Learned estimates of DFT results for possibly hypothetical materials (not calculations)

The (1-21) surface of KLiTl2Hg4Te8 (P1) was studied in ML-r2SCAN+rVV10, where its surface formation energy equals 0.3 J m-2.

Within ML-DFT (r2SCAN), a Rh3Cd gate electrode on amorphous Al2O3 (remark: a learned potential made the glass) is found to have a W_sep (unrelaxed) of 1.0 J m-2.

orthorhombic Ta5Nb5InW2C7 (Pmmm) was studied in ML-DFT (r2SCAN), where its shear modulus G equals 145 GPa.

Within ML-DFT (r2SCAN), a-SiO2/a-HfO2 (oxide layer: 50% Ag + 50% Yb, 3.6×10¹⁴ cations/cm²) (remark: a learned potential made the glass; this method failed a lab check; the HfO2 is largely crystalline) is found to have a V_th shift of -0.79 V.

orthorhombic BaAg2ZrS4 (barium silver zirconium sulfide) (I222) was studied in ML-DFT (r2SCAN), where its optical permittivity ε_opt equals 6.4.

Within ML-DFT (r2SCAN), monoclinic Ba2PtCO6 (P21/c) is found to have an E_form of -2.0 eV atom⁻¹.

The (101) surface of LaTaO4 (P21/c) was studied in ML-r2SCAN+rVV10, where its ionization potential (IP) equals 6.7 eV.

the H-terminated diamond(110)–GdSi interface was studied in ML-DFT (r2SCAN), where its interfacial energy equals 0.4 J m-2.

trigonal Hf3Al7SnGePd7 (P31m) was studied in ML-DFT (r2SCAN), where its predicted energy band gap equals 0.0 eV.

Within ML-r2SCAN+rVV10, tetragonal intermetallic CsCdIn3 (I4mm) is found to have an E_form of -0.2 eV atom⁻¹.

triclinic C6H4N6O2 (P-1) was studied in ML-r2SCAN+D4, where its predicted energy band gap equals 2.5 eV.

Within ML-DFT (r2SCAN), the (0001) surface of hexagonal KNb2PS2 (P63/mmc) is found to have a r²SCAN adsorption energy of H of 0.3 eV.

Hf2CoGa3 (Cm) was studied in ML-DFT (r2SCAN), where its predicted energy band gap equals 0.0 eV.

amorphous Ni20Sb80 was studied in an ML model of a learned potential, where its density equals 5.4 g/cm³.

CsZr3F9 (P6/mmm) was studied in ML-hybrid DFT (HSE06), where its predicted energy band gap equals 0.1 eV.

rhombohedral intermetallic BaMg4AgZn2 (R-3m) was studied in ML-DFT (r2SCAN), where its E_form equals -0.1 eV atom⁻¹.

Within ML-DFT (r2SCAN), La6Mg10Ag4Ge6Pt3 (P4/mmm) is found to have a shear modulus G of 40 GPa.

ScB3N4 (Pmn21) was studied in ML-hybrid DFT (HSE06), where its predicted energy band gap equals 3.8 eV.

the ZnTe/MgSe heterojunction, coherently strained to (110)-oriented GaSb was studied in ML-HSE06+SOC (remark: this method failed a lab check), where its valence band offset of the first layer with respect to the second layer equals 1.7 eV.

Within ML-r2SCAN+rVV10, Ag(111)/C-terminated Ti3AlC(001) (antiperovskite type) (remark: this method failed a lab check) is found to have an ideal work of separation (W_sep) of 2.2 J m-2.

Co5SiP2 (P1) was studied in ML-r2SCAN+rVV10, where its predicted energy band gap equals 0.0 eV.

Within ML-DFT (r2SCAN), monoclinic KTaS5 (potassium tantalum sulfide) (P21/c) is found to have a hole mass of 3 m_e.

Within ML-G0W0 with spin-orbit coupling, hexagonal Ca9Ga9H10N29 (P63) is found to have a predicted energy band gap of 4.2 eV.

Within ML-DFT (r2SCAN), trigonal Ni7Bi2As3 (nickel bismuth arsenide) (P-31m) is found to have a predicted energy band gap of 0.0 eV.